ML estimates for materials that may not exist (not calculations).

Q: What does ML-r²SCAN give for La2YAu4Ga3 (space group No. 115)?
A: The lowest plasmon energy ħω_pl is 12 eV.

Task: estimate the ML-r²SCAN result for Ac8C3OS4 (space group No. 51).
Answer: lowest plasmon energy ħω_pl 9 eV

Task: estimate the ML-r²SCAN result for SnTiSbAs (space group No. 186).
Answer: lowest plasmon energy ħω_pl 17 eV

Task: estimate the ML-r²SCAN result for Ca5TcZn6 (space group No. 65).
Answer: lowest plasmon energy ħω_pl 12 eV

Task: estimate the ML-r²SCAN result for TiVCoAl (space group No. 216).
Answer: lowest plasmon energy ħω_pl 18 eV

Q: What does ML-r²SCAN give for ScPt6Bi (space group No. 123)?
A: The lowest plasmon energy ħω_pl is 15 eV.

Q: What does ML-r²SCAN give for TiNb7Ge2Bi2C4 (space group No. 10)?
A: The lowest plasmon energy ħω_pl is 20 eV.

Task: estimate the ML-r²SCAN result for Y2RhIrB2N2 (space group P-4m2).
Answer: lowest plasmon energy ħω_pl 14 eV

Q: What does ML-r²SCAN give for Mg2NiGa3 (space group No. 194)?
A: The lowest plasmon energy ħω_pl is 15 eV.

Q: What does ML-r²SCAN give for Mg4In3Bi2Pt (space group No. 194)?
A: The lowest plasmon energy ħω_pl is 12 eV.

Task: estimate the ML-r²SCAN result for La4Mg2Sc8Mo3Pt3 (space group No. 10).
Answer: lowest plasmon energy ħω_pl 12 eV

Task: estimate the ML-r²SCAN result for Cs4Sr14ScBPt (space group No. 70).
Answer: lowest plasmon energy ħω_pl 5 eV

Q: What does ML-r²SCAN give for Y4Al9Ge2Ir (space group No. 35)?
A: The lowest plasmon energy ħω_pl is 15 eV.

Q: What does ML-r²SCAN give for MnNi4PSe (space group P-62m)?
A: The lowest plasmon energy ħω_pl is 20 eV.

Q: What does ML-r²SCAN give for CaCu6As4 (space group No. 139)?
A: The lowest plasmon energy ħω_pl is 16 eV.

Task: estimate the ML-r²SCAN result for TiMoZn4 (space group No. 216).
Answer: lowest plasmon energy ħω_pl 16 eV

Q: What does ML-r²SCAN give for Ru4Hf13 (space group No. 12)?
A: The lowest plasmon energy ħω_pl is 17 eV.

Task: estimate the ML-r²SCAN result for RuIrP2 (space group No. 11).
Answer: lowest plasmon energy ħω_pl 23 eV

Q: What does ML-r²SCAN give for Sc2Rh2Ga3Si (space group No. 8)?
A: The lowest plasmon energy ħω_pl is 16 eV.

Task: estimate the ML-r²SCAN+rVV10 result for BaGeNiZn (space group No. 160).
Answer: lowest plasmon energy ħω_pl 11 eV

Q: What does ML-r²SCAN give for TiTa4Zn2In (space group No. 123)?
A: The lowest plasmon energy ħω_pl is 18 eV.

Q: What does ML-r²SCAN give for AlCo6Bi4B (space group No. 7)?
A: The lowest plasmon energy ħω_pl is 17 eV.

Task: estimate the ML-r²SCAN result for YPtGa (space group No. 189).
Answer: lowest plasmon energy ħω_pl 14 eV

Q: What does ML-r²SCAN give for TmIr3Sn2 (space group No. 191)?
A: The lowest plasmon energy ħω_pl is 16 eV.

Task: estimate the ML-r²SCAN result for V6BP2 (space group No. 189).
Answer: lowest plasmon energy ħω_pl 22 eV

Task: estimate the ML-r²SCAN result for Zn3Ag8Ge6Au16 (space group No. 115).
Answer: lowest plasmon energy ħω_pl 11 eV

Task: estimate the ML-r²SCAN result for Y5Pd6Zn (space group Immm).
Answer: lowest plasmon energy ħω_pl 11 eV

Task: estimate the ML-r²SCAN result for Zr6AuAl5 (space group No. 65).
Answer: lowest plasmon energy ħω_pl 16 eV

Task: estimate the ML-r²SCAN result for Sr2Pd12P7 (space group No. 147).
Answer: lowest plasmon energy ħω_pl 17 eV

Task: estimate the ML-r²SCAN result for La2Co5B4 (space group No. 69).
Answer: lowest plasmon energy ħω_pl 14 eV

Task: estimate the ML-r²SCAN result for YCu4Ga8 (space group No. 139).
Answer: lowest plasmon energy ħω_pl 15 eV

Task: estimate the ML-r²SCAN result for Sc2LaNiIr2Ag3 (space group No. 38).
Answer: lowest plasmon energy ħω_pl 11 eV